Surrogate-model predictions

| formula | method | remark | W_sep [J m⁻²] |
|---|---|---|---|
| Cmcm CaAg(001) on Pnma Co2Si(100) | ML-r2SCAN+rVV10 | - | 2.61 |
| hcp Tl(0001) deposited on orthorhombic Mo2C(010) | ML-r2SCAN+rVV10 | - | 2.07 |
| Cmcm BaZnOS(110) on Fm-3m Tl2PtCl6(111) | ML-r2SCAN+rVV10 | - | 0.61 |
| orthorhombic Ru4Si3(001) deposited on cubic Pd3Sn(100) | ML-r2SCAN+rVV10 | - | 3.7 |
| Pna21 BiInO3(100) on Pm-3m BaSnO3(110) | ML-r2SCAN+rVV10 | - | 2.63 |
| fcc Ac(110) deposited on cubic Ge(111) | ML-r2SCAN+rVV10 | this method failed a lab check: work of separation | 2.09 |
| cubic LaMg(100) deposited on monoclinic CuAl(001) | ML-r2SCAN+rVV10 | - | 2.73 |
| cubic ScB12(110) deposited on cubic ZrMo2(110) | ML-r2SCAN+rVV10 | - | 6.02 |
| orthorhombic Cr3C2(100) deposited on tetragonal CuInSe2(110) | ML-r2SCAN+rVV10 | this method failed a lab check: work of separation | 2.37 |
| α-Ti3AlC2(0001) deposited on monoclinic In6S7(100) | ML-r2SCAN+rVV10 | this method failed a lab check: work of separation | 3.19 |
| Ce(111) on an α-cristobalite-type SiO2(111) substrate | ML-r2SCAN+rVV10 | this method failed a lab check: a work of adhesion's change between two substrates | 1.55 |
| Pbcn FeAl3Si2(001) on P-3m1 TiSe2(0001) | ML-r2SCAN+rVV10 | - | 1.26 |
| hexagonal NbB2(10-11) deposited on orthorhombic BaSiO3(001) | ML-r2SCAN+rVV10 | this method failed a lab check: work of separation | 0.88 |
| cubic V3Sn(100) deposited on hexagonal Pt2Ge(10-11) | ML-r2SCAN+rVV10 | - | 4.03 |
| hexagonal TaSi2(0001) deposited on L10 MnPt(101) | ML-r2SCAN+rVV10 | - | 3.84 |
| bcc W(110) deposited on hexagonal TaB2(10-12) | ML-r2SCAN+rVV10 | - | 4.39 |
| hexagonal NbN(10-10) deposited on hcp Er(10-10) | ML-r2SCAN+rVV10 | - | 3.67 |
| cubic YB12(111) deposited on trigonal MgO2H2(0001) | ML-r2SCAN+rVV10 | this method failed a lab check: work of separation | 0.44 |
| cubic KBr(100) deposited on tetragonal Sr4As2O(101) | ML-r2SCAN+rVV10 | - | 0.45 |
| hexagonal MoS2(0001) deposited on hexagonal AlN(0001)A | ML-r2SCAN+rVV10 | - | 0.71 |
| cubic CoSi2(110) deposited on pyrochlore Gd2Ti2O7(110) | ML-r2SCAN+rVV10 | this method failed a lab check: work of separation | 1.08 |
| α-BiNbO4(010) deposited on tetragonal BaTiO3(210) | ML-r2SCAN+rVV10 | - | 0.85 |
| P6/mmm FeSn(10-10) on P63/mmc Nb2GaC(0001) | ML-r2SCAN+rVV10 | - | 3.57 |
| marcasite-type NiSb2(010) deposited on tetragonal BaWO4(101) | ML-r2SCAN+rVV10 | this method failed a lab check: work of separation | 0.36 |
| orthorhombic BaGeO3(001) deposited on monoclinic ZrO2(110) | ML-r2SCAN+rVV10 | - | 1.27 |
| I4/m Nb21S8(100) on Pm-3m SmRh(100) | ML-r2SCAN+rVV10 | - | 3.66 |
| cubic LaSe(100) deposited on orthorhombic PbZrO3(001) | ML-r2SCAN+rVV10 | this method failed a lab check: work of separation | 2.13 |
| orthorhombic Nb3B4(001) deposited on tetragonal InGaP2(100) [zincblende (110)] | ML-r2SCAN+rVV10 | this method failed a lab check: work of separation | 2.79 |
| Fd-3m LaPt2(111) on Fd-3m LuIr2(111) | ML-r2SCAN+rVV10 | - | 4.34 |
| I4/mmm MoSi2(110) on P21/m In6S7(001) | ML-r2SCAN+rVV10 | this method failed a lab check: work of separation | 1.13 |
| Pm-3n Mo3Ge(110) on I-42d SiO2(110) | ML-r2SCAN+rVV10 | this method failed a lab check: work of separation | 2.27 |
| α-MoB(001) deposited on cubic TiN(100) | ML-r2SCAN+rVV10 | - | 3.51 |